Machine-learning estimates, not calculations

Calculations on Fe hopping via vacancies in TiO2 (I41/amd) (anatase, on Ti's site, paired with a vacancy of Ti, charge -3) with ML-predicted HSE06 yield a rate-limiting migration barrier of 2.29 eV. With estimated r2SCAN, we obtain for Cr_C with a neighbouring V_C in charge state +1 in 4H-SiC a diffusion barrier of 4.51 eV. Calculations on diffusing Ni interstitials, q = +2 in tetragonal SrTiO3 with surrogate r2SCAN yield an energy barrier for diffusion (excluding formation) of 1.93 eV. With ML-HSE06, we obtain for Sb on interstitial sites in the +1 charge state in rhombohedral LaAlO3 an activation energy for migration of 1.18 eV. With estimated r2SCAN, we obtain for Ni_i(+3) in ZnO (wurtzite) a rate-limiting migration barrier of 0.85 eV. Calculations on Cd interstitial in charge state +2 in germanium with surrogate r2SCAN yield a migration barrier of 0.4 eV. Calculations on Mo atom at an interstitial site in the +3 charge state in hafnon, HfSiO4 with ML-predicted HSE06 yield a migration barrier of 1.13 eV. With surrogate r2SCAN, we obtain for migration of interstitial W in YF3 (Pnma) (orthorhombic, charge +4) a migration barrier of 2.15 eV. Calculations on interstitially diffusing Ge carrying total charge -2 in LiTaO3 (rhombohedral) with estimated r2SCAN yield a migration barrier of 0.9 eV. With ML-estimated r2SCAN, we obtain for interstitially diffusing P, q = +5 in MgO (rock-salt) a diffusion barrier of 3.27 eV. Calculations on migration of interstitial Sn in SiGe (F-43m) (ordered zinc-blende, charge +1) with ML-predicted HSE06 yield a migration barrier of 1.46 eV. With ML-estimated HSE06, we obtain for the Re_Hf-V_Hf pair [-3] in HfO2 (monoclinic) a hopping barrier for long-range diffusion of 3.63 eV.